The (31-2) surface of Ag5Au4Ga2 (C2/m) was studied in ML-DFT (r2SCAN), where its surface formation energy equals 0.81 J/m^2. Within ML-r2SCAN+rVV10, amorphous Ge51Al32Si17 oxide (remark: a learned potential made the glass) is found to have an E-modulus of 68 GPa.